Estimates from a network trained on simulations (not calculations).

Within ML-DFT (PBEsol), NaCl-type neptunium monophosphide is found to have a room-temperature resistivity of 24 μΩ cm.

Within ML-DFT (r2SCAN), NdZr2Ge2 in P4/nmm is found to have a room-temperature resistivity of 65 μΩ cm.

Within ML-DFT (r2SCAN), Na10Ag5Sn4Ge6 in R-3m is found to have a room-temperature resistivity of 57 μΩ cm.

Within ML-DFT (r2SCAN), Ca3Pd4Ge4 (calcium palladium germanide) in I-43m, cubic is found to have a room-temperature resistivity of 64 μΩ cm.

Ni2ZrSb (nickel zirconium antimonide) in P6_3/mmc, hexagonal was studied in ML-PBEsol with spin–orbit coupling, where its room-temperature resistivity equals 58 μΩ cm.

Within ML-DFT (r2SCAN), Tb3Li4Si4 in Immm is found to have a room-temperature resistivity of 32 μΩ cm.

CaIrRh3 intermetallic in I4mm, tetragonal was studied in ML-PBEsol with spin–orbit coupling, where its room-temperature resistivity equals 34 μΩ cm.

Within ML-DFT (r2SCAN), Sc2ZrInB (scandium zirconium indium boride) in P4/mmm, tetragonal is found to have a room-temperature resistivity of 53 μΩ cm.

Within ML-DFT (r2SCAN), WCo in Pmma is found to have a room-temperature resistivity of 23 μΩ cm.

Within ML-DFT (r2SCAN), Ti4AgN2 in Cmcm is found to have a room-temperature resistivity of 42 μΩ cm.

Ca4PtAg intermetallic in P4/mmm, tetragonal was studied in ML-DFT (r2SCAN), where its room-temperature resistivity equals 16 μΩ cm.

Within ML-DFT (PBEsol), CuTi3S6 (copper titanium sulfide) in Pmm2, orthorhombic is found to have a room-temperature resistivity of 95 μΩ cm.

Within ML-DFT (r2SCAN), Mg4MnPd15 intermetallic in P4/mmm, tetragonal is found to have a room-temperature resistivity of 19 μΩ cm.

Within ML-DFT (r2SCAN), C17Ga3La2Sr2Ta12 in Pmm2, orthorhombic is found to have a room-temperature resistivity of 59 μΩ cm.

Within ML-DFT (r2SCAN), Ca15Ga2In6Pb3Zn in P6_3/mcm, hexagonal is found to have a room-temperature resistivity of 134 μΩ cm.

Within ML-PBEsol with spin–orbit coupling, BeGePa2SSe in P4/mmm, tetragonal is found to have a room-temperature resistivity of 44 μΩ cm.